Estimated by a model fitted to DFT

Q: What does surrogate HSE06 give for interstitial oxygen complexed with manganese incorporated on the yttrium sublattice in bixbyite Y2O3 (remark: shallow levels aren't counted)?
A: The (+/0) charge transition level above the VBM is 1.59 eV.

Q: What does ML-predicted HSE06 give for the Sr-P pair (Sr_{Ga}–P_{N}) in wurtzite GaN [P63mc, No. 186] (remark: shallow levels aren't counted)?
A: The (4+/+) charge transition level above the VBM is 0.48 eV.

Task: estimate the ML-HSE06 result for the Cl-Si pair (Cl_{i}–Si_{C}) in C [Fd-3m, No. 227] (remark: shallow levels aren't counted).
Answer: acceptor ionization energy (0/−) 4.19 eV

Q: What does estimated HSE06 give for vacancy-assisted diffusion of substitutional Se on O sites in bixbyite Sc2O3 (-2 charge state)?
A: The migration barrier is 3.57 eV.